Output of a DFT surrogate for real and hypothetical materials (not first-principles results):

Calculations on Sb(BO3)(TeO3) (No. 143) with ML-r²SCAN+rVV10 yield an electron effective mass m* of 0.9 m0.
With ML-r2SCAN, we obtain for Li2Se2O7 (No. 12) an electron effective mass m* of 0.7 m0.
Calculations on Ag2Ni2SeO6 (No. 12) with ML-r2SCAN yield an electron effective mass m* of 0.5 m0.
With ML-r2SCAN, we obtain for Th2Ni2InBi (No. 122) an electron effective mass m* of 0.6 m0.
With ML-r²SCAN+U, we obtain for SnLaCoO4 (No. 107) an electron effective mass m* of 0.6 m0.
With ML-r2SCAN, we obtain for Ca7PbO8 (No. 225) an electron effective mass m* of 0.8 m0.
With ML-r2SCAN, we obtain for Cs2PoF6 (No. 2) an electron effective mass m* of 3 m0.
Calculations on Ca6Cd4Si15O40 (No. 2) with ML-r²SCAN+rVV10 yield an electron effective mass m* of 0.5 m0.
With ML-r²SCAN+rVV10, we obtain for RbTlMgCl6 (No. 149) an electron effective mass m* of 1.3 m0.
With ML-r2SCAN, we obtain for TiO(SO4) (I-4m2) an electron effective mass m* of 2.3 m0.
Calculations on scandium(III) selenite (No. 160) with ML-r²SCAN+rVV10 yield an electron effective mass m* of 3 m0.
With ML-r2SCAN, we obtain for Ba3La9Tm2As9S6 (No. 2) an electron effective mass m* of 0.4 m0.